Machine-learning estimates for materials that may not exist (not simulated directly)

1. Cs2VF (C2/m): ML-r²SCAN+rVV10 Drude plasma frequency 1.60 eV
2. amorphous GeSiSeS (atomic ratio Ge:Si:Se:S = 39:15:39:7): ML-r²SCAN+D3 (remark: a learned potential made the glass) energy of formation -0.14 eV per atom
3. S8H8FVO (Cc): ML-r²SCAN+rVV10 enthalpy of formation -0.62 eV per atom
4. Ra2FeUO6 (Fm-3m), (111) surface, from the bulk band edges: ML-r²SCAN+U ionisation energy 3.83 eV
5. EuZr6WO16 (P1), W_Zr–Zr_W double antisite, charge: 0: ML-r²SCAN swap energy ΔE_swap for two nearby atoms 0.14 eV
6. Ca2SbAu3 (Immm), (013) surface: ML-RPBE work function φ 3.50 eV
7. C12H12CuS (C2): ML-r²SCAN+rVV10 enthalpy of formation 0.01 eV per atom
8. amorphous Mg–Si–O–N (23.3 at.% Mg, 18.3 at.% Si, 55.5 at.% O and 2.9 at.% N): ML-r²SCAN (remark: a learned potential made the glass) predicted Eg including tail states 3.75 eV
9. Zn2SnP2Po (P3m1): ML-r²SCAN+rVV10 predicted E_gap 0.00 eV
10. Fm-3m LaTe(100) on P4/nmm ThOTe(001): ML-r²SCAN+rVV10 (remark: this method failed a lab check) separation work 0.76 J/m^2
11. Nb3Ge(100) [Pm-3n] deposited on NaLuS2(0001) [R-3m]: ML-r²SCAN+rVV10 (remark: this method failed a lab check) separation work 0.93 J/m^2
12. MgHgBr3 (R-3): ML-r²SCAN+rVV10 enthalpy of formation -1.13 eV per atom
13. La in Ta at 750 K: ML-r²SCAN GB segregation free energy -1.32 eV
14. Rb2Co2At4PtCl6 (C2): ML-r²SCAN+U+rVV10 shear modulus of elasticity 5.8 GPa
15. Mg5Ag2 (C2/c), (001) surface: ML-r²SCAN work function φ 3.72 eV
16. manganese metasilicate (R3c): ML-r²SCAN, with HSE06's ε∞ ε(0) 14.7
17. iridium (Fm-3m), dilute Y impurity: ML-r²SCAN impurity solution energy relative to its pure element -0.72 eV
18. CsKPdF6 (P3m1): ML-r²SCAN bulk modulus 24.3 GPa
19. GeMo2N4 (Pmn2_1): ML-r²SCAN predicted E_gap 0.00 eV
20. BaPdCu (P-6m2): ML-r²SCAN Drude plasma frequency 4.01 eV
21. Ca3YSe4 (Cmmm), (201) surface: ML-r²SCAN+rVV10 E_surf 0.62 J/m^2
22. RuSi(110) [P2_13] deposited on GdTaO4(010) [P2/c]: ML-r²SCAN+rVV10 (remark: this method failed a lab check) separation work 0.85 J/m^2
23. AlAs0.25P0.75/In0.5Al0.25Ga0.25As heterojunction grown on In0.3125Al0.6875As(001): ML-HSE06 with spin–orbit coupling (remark: this method failed a lab check) valence band offset ΔEv (positive if lower in the second layer) -0.54 eV
24. Ti2AlN/AlSb(110) Schottky junction: ML-r²SCAN interfacial energy γ 0.44 J/m^2
25. Sr2YBiO6 (Pn-3): ML-HSEsol (remark: without LO-TO splitting) ω_max(Γ) 696 1/cm
26. a-SiO2 with a crystalline RuWN2 metal gate: ML-r²SCAN (remark: a learned potential made the glass) work per unit area to separate the interface without relaxation 0.79 J/m^2
27. YAM (P-42m): ML-r²SCAN clamped-ion dielectric permittivity ε(∞) 3.49
28. ZrCu5/β-Ga2O3(100) Schottky junction: ML-r²SCAN with HSE06 band edges (remark: this method failed a lab check) Schottky barrier to the conduction band 0.24 eV
29. TiCuIrCo glass (atomic ratio Ti:Cu:Ir:Co = 42:41:10:7): ML-r²SCAN (remark: a learned potential made the glass; the modulus is about 15% above a fully relaxed glass's) Young modulus 108 GPa
30. In2Bi4Te7H2Se (P2/m): ML-HSE clamped-ion dielectric permittivity ε(∞) 14.6
31. HfTiZn (P4/mmm): ML-r²SCAN Drude plasma frequency 3.53 eV
32. HgAs2 (P4_32_12), N replacing As: ML-r²SCAN with HSE06 band edges (remark: further charges may be stable) charge-state transition level (0/-) referenced to the VBM 0.91 eV